Surrogate-model predictions

At the ML-estimated r²SCAN+rVV10 level, NbN(10-12) (P-6m2) on a Mo2N(100) (I41/amd) substrate shows a separation work of 4.1 J m-2.
At the ML-estimated r²SCAN+rVV10 level, GaP(111)B (F-43m) on a SbI3(0001) (R-3) substrate shows a separation work of 0.4 J m-2.